Estimates, from a fitted model

Each compound, then its ML-estimated band gap [eV]
Na2PtCl6 = 2.00
GaHg2SbS5 = 2.26
Bi2Zn2O5 = 2.50
NaNiSe2O7 = 3.87
PbAuBr = 1.70
Na0.94Ag0.06La2TaO6 = 4.02
Ge0.64TePb0.36 = 0.49
Dy2InS4Cl = 2.20
KBr0.9Cl0.1 = 7.12
Al2Zn3Hg2Te8 = 1.58
NaGa3Se5 = 2.80
Ag2ZnGeTe4 = 0.80
Ho3Sr2I2F11 = 5.64
MnNa6O5 = 1.81
KHg4Ga5Se12 = 1.81
ScRbCs2I6 (Fm-3m) = 3.03
EuMnO2 (R-3m) = 1.48
Fe2O2.93F0.07 = 2.20
Lu1.8Sc0.2Se3 (P21/c) = 1.74
Y0.92Ho0.08AgO2 (R-3m) = 3.76
Ga2SrBa2Sb4 = 0.40
FeGe(SO3)3 = 3.19
Al0.9In0.1N = 4.96
CsPr1.95La0.05Ag3Te5 = 1.21
MnLi3SrC3 = 1.08
Ca9B2C4Br8 = 2.21
Sr3Ta2ZnO9 = 4.47
BaS3TeZn3 = 2.52